Estimated by a model fitted to DFT

formula, functional, remark, work of separation [J/m²]
I41md NbAs(103) on Fm-3m RbCl(100), estimated r2SCAN+rVV10, this method failed a lab check: work of separation, 0.36
MgMoN2 (10-12) covered by BaNb7O9 (001), estimated r2SCAN+rVV10, this method failed a lab check: work of separation, 1.54
Cu3Sn (001) covered by Ta (110), estimated r2SCAN+rVV10, -, 3.28
Be (0001) deposited on Sn-terminated CaSnO3 (010), estimated r2SCAN+rVV10, this method failed a lab check: a work of adhesion's change between two substrates, 2.35
AgCl (110) covered by bcc W (111), estimated r2SCAN+rVV10, this method failed a lab check: work of separation, 2.23
Pm-3m Ti3InN(111) on Fm-3m CoSi2(111), estimated r2SCAN+rVV10, -, 3.58
ScAl3C3 (0001) covered by Ag2SeO4 (001), estimated r2SCAN+rVV10, -, 2.52
Pm-3m LuMg(110) on Cmc21 K2Se3(010), estimated r2SCAN+rVV10, this method failed a lab check: work of separation, 2.84
Mo2B (101) covered by CoPt (101), estimated r2SCAN+rVV10, -, 4.11
RbO (011) covered by SrMg2Bi2 (0001), estimated r2SCAN+rVV10, -, 0.44
P213 CoSi(100) on P63/mmc Lu(10-11), estimated r2SCAN+rVV10, -, 3.79
perovskite CaSnO3 (100) covered by Ti2N (111), estimated r2SCAN+rVV10, this method failed a lab check: work of separation, 3.97